Machine-learning estimates, not calculations

monoclinic ZrO2 (space group P21/c), W_Zr substitution beside a Sr atom occupying a Zr site by ML-predicted HSE06 → binding energy (positive if they attract) (between neutral defects) 4.99 eV
orthorhombic Si2N2O, first-neighbour pair formed by Nb on the Si sublattice and the H_i defect by surrogate HSE06 → binding energy (positive if they attract) (Nb_Si(0) + H_i(-1) → Nb_Si–H_i(-1)) 0.96 eV
diamond, interstitial Mn beside Mg in place of one C atom by ML-predicted HSE06 → binding energy (Fermi level at the conduction band's bottom) 2.48 eV
bixbyite Y2O3, substitutional Al on the Y sublattice next to a W_Y substitution by estimated HSE06 (remark: shallow levels aren't counted) → E(+2/+1) − E_VBM 3.09 eV